Surrogate-model predictions for known or invented materials.

At the ML-r2SCAN+D4 level, monoclinic GeO(SeO₃) (No. 11) (remark: without LO-TO splitting) shows a top optical phonon of 921 cm⁻¹. At the ML-r2SCAN+rVV10 level, NbAgBi3S9 (P-1) (remark: without LO-TO splitting) shows a top optical phonon of 461 cm⁻¹. At the ML-r²SCAN level, tetragonal Tb₃Th₂P₂O₁₂F₃ (No. 100) (remark: without LO-TO splitting) shows a top optical phonon of 1051 cm⁻¹. According to ML-r2SCAN+rVV10, rhombohedral Ga₂SbAs₃ (No. 160) (remark: without LO-TO splitting) has a top optical phonon of 263 cm⁻¹. According to ML-r²SCAN, triclinic Ba₄La₄AlTi₇O₂₁N₃ (No. 1) (remark: without LO-TO splitting) has a top optical phonon of 915 cm⁻¹. At the ML-HSE06+D3 level, rhombohedral TeWO₄ (No. 166) (remark: without LO-TO splitting) shows a top optical phonon of 846 cm⁻¹. At the ML-r2SCANh level, H2Ti6O13 (C2/m) (remark: without LO-TO splitting) shows a top optical phonon of 3319 cm⁻¹. According to ML-r²SCAN, hexagonal Be₃P₂ (No. 186) (remark: without LO-TO splitting) has a top optical phonon of 645 cm⁻¹.